Surrogate-model predictions

CaF2 (Fm-3m), Mo on Ca's site next to O on F's site / ML-HSE (remark: shallow levels aren't counted) / (0/−1) thermodynamic transition level above the valence band edge 6.93 eV
monoclinic ZrO₂, (K(Zr) + Ga(Zr)) complex / estimated HSE (remark: shallow levels aren't counted) / (−1/−2) thermodynamic transition level above the valence band edge 1.29 eV
tungstenite (WS₂) (P6₃/mmc), (Mnᵢ + Re(W)) complex / ML-predicted HSE (remark: shallow levels aren't counted) / (+2/+1) thermodynamic transition level above the valence band edge 0.38 eV
alpha-quartz SiO2 (P3221), Cd on Si's site next to interstitial Cu / ML-estimated HSE (remark: shallow levels aren't counted) / (−1/−3) thermodynamic transition level above the valence band edge 7.35 eV
m-HfO₂, (Feᵢ + Cᵢ) complex / surrogate HSE (remark: shallow levels aren't counted) / (−1/−2) thermodynamic transition level above the valence band edge 4.08 eV
AlN, (Zr(Al) + Sn(Al)) complex / ML-estimated HSE (remark: shallow levels aren't counted) / (+2/0) thermodynamic transition level above the valence band edge 3.65 eV
molybdenite (MoS₂) (P6₃/mmc), (N(S) + Al(Mo)) complex / ML-HSE (remark: shallow levels aren't counted) / (0/−1) thermodynamic transition level above the valence band edge 0.15 eV
cubic diamond (C), (Mnᵢ + Cr(C)) complex / ML-HSE (remark: shallow levels aren't counted) / (+1/0) thermodynamic transition level above the valence band edge 3.33 eV
4H-SiC, (Liᵢ + Beᵢ) complex / ML-estimated HSE (remark: shallow levels aren't counted) / (+1/−1) thermodynamic transition level above the valence band edge 3.05 eV
α-Al₂O₃, (Feᵢ + W(Al)) complex / surrogate HSE (remark: shallow levels aren't counted) / (+3/+2) thermodynamic transition level above the valence band edge 2.86 eV
cassiterite (SnO₂), (Sc(Sn) + C(O)) complex / ML-HSE (remark: shallow levels aren't counted) / (+5/+3) thermodynamic transition level above the valence band edge 1.82 eV
zinc-blende GaP (F-43m), Hf on Ga's site next to Si on Ga's site / ML-estimated HSE (remark: shallow levels aren't counted) / (+1/0) thermodynamic transition level above the valence band edge 2.23 eV